# Surrogate-model predictions for possibly hypothetical materials (not calculations)

ML-r2SCAN run on Ti3Ga2PdPt9Au (No. 195) finished: interconnect figure of merit ρλ = 28.6 ×10⁻¹⁶ Ω m²
ML-r2SCAN run on Hf8Mn3FeC4 (No. 6) finished: interconnect figure of merit ρλ = 32.1 ×10⁻¹⁶ Ω m²
ML-r2SCAN run on LaZr3Ni4Sb9As5 (No. 166) finished: interconnect figure of merit ρλ = 30.4 ×10⁻¹⁶ Ω m²
ML-r2SCAN run on YAu8Ga4 (No. 139) finished: interconnect figure of merit ρλ = 14.2 ×10⁻¹⁶ Ω m²